Task: estimate the ML-r²SCAN+rVV10 result for Ca2SnSe4 in P21/m.
Answer: average electron effective mass 0.45 m₀

Q: What does ML-r2SCAN give for CaHI3O9 in P21/c?
A: The average electron effective mass is 2.14 m₀.

Task: estimate the ML-r²SCAN+rVV10 result for SrClH in P4/nmm.
Answer: average electron effective mass 0.54 m₀

Task: estimate the ML-r²SCAN+rVV10 result for SrAl2Se2S2 in Cccm.
Answer: average electron effective mass 0.59 m₀